crystal & space group & system & functional & remark & result \\
\hline
amorphous 74.2SrO-25.8B$_{2}$O$_{3}$ (mol%) & - & - & ML-r2SCAN+rVV10 & a learned potential made the glass & Young's modulus 53 GPa \\
a-Si$_{0.83}$Bi$_{0.12}$Al$_{0.05}$O$_{1.059}$N$_{0.57}$ & - & - & ML-r2SCAN+rVV10 & a learned potential made the glass & E$_{form}$ -2.11 eV/atom \\
amorphous Ge22Sb40S22Se16 & - & - & ML-r2SCAN meta-GGA & a learned potential made the glass & static dielectric constant 25.1 \\
HfMgSc$_{3}$FeCo$_{2}$ & P4/mmm, no. 123 & - & ML-r2SCAN meta-GGA & - & E$_{form}$ -0.15 eV/atom \\
AgPuWF6 & P-31c & - & ML-HSE06 hybrid DFT & - & predicted bandgap energy 1.62 eV \\
AgKIn$_{10}$Te$_{16}$ & P$\bar{4}$m2, no. 115 & - & ML-r2SCAN meta-GGA & - & effective mass of electrons 0.156 m₀ \\
Ca$_{6}$Pt$_{2}$Ag & R3, no. 146 & - & ML-r2SCAN meta-GGA & - & bulk elastic modulus 34.8 GPa \\
solid solution of yttrium in copper at a temperature of 700 K & - & - & ML-r2SCAN meta-GGA & - & GB segregation free energy -1.42 eV \\
Ag$_{2}$SiS$_{3}$ & Cmc2$_{1}$, no. 36 & (100) face & an ML model of the study of adsorption in HSE06 (starting from r2SCAN's structures) & - & HSE06-calculated oxygen adsorption energy ΔE_O 2.30 eV \\
Li2MgSiSe4 & I-4 & - & ML-HSEsol & - & predicted bandgap energy 3.70 eV \\
a-P$_{64}$Fe$_{26}$B$_{10}$ & - & - & ML-r2SCAN meta-GGA & a learned potential made the glass & E$_{form}$ -0.18 eV/atom \\
bilayer SbAsO3 & - & - & ML-r2SCAN+rVV10 & this method failed a lab check & work of adhesion 0.358 J m-2 \\
Ba$_{13}$La$_{2}$Ti$_{16}$Te$_{48}$ & R3m, no. 160 & (10$\bar{1}$4) face & ML-r2SCAN meta-GGA & - & specific surface energy 0.33 J m-2 \\
Si$_{8}$H$_{5}$InNO$_{2}$Po & P$\bar{1}$, no. 2 & - & ML-r2SCAN+rVV10 & - & effective mass of holes 0.98 m₀ \\
Ba$_{3}$Ti$_{3}$Sn$_{4}$BiP & I4/mcm, no. 140 & - & ML-r2SCAN meta-GGA & - & bare plasma frequency ω$_{pl}$ 1.47 eV \\
amorphous 82.2SnO$_{2}$-5.9In$_{2}$O$_{3}$-9.7HfO$_{2}$-2.2Ga$_{2}$O$_{3}$ (mol%) & - & - & ML-r2SCAN+rVV10 & a learned potential made the glass & Young's modulus 129 GPa \\